Estimates, from a fitted model

Columns: ML-estimated hardness [GPa]; ML-estimated melting temperature T_m [K]
Pb0.95Ru0.05 | 0.52 560
Zr3Ge2 | 7.7 2500
B29Ba2 | 34.6 2500
AlC3H9 | 1.53 300
YbTa2Ga6Hg2 | 4.04 1200
EuHoS3Tl | 1.85 1600
CNbHf | 11.2 2800
Mn2.66Rh4.25Au0.75B2 | 7.1 1600
Ti2SiC | 5.3 2300
CrSbSe4 | 1.91 990
CoLaPd | 4.00 1200
As2NdRh2 | 4.42 1800
Ga5S12Tb3 | 4.08 1400
Zr1.015S1.8O0.2 | 3.81 1600
Er0.94Y0.06 | 0.58 1700
Er5Si3 | 5.6 2100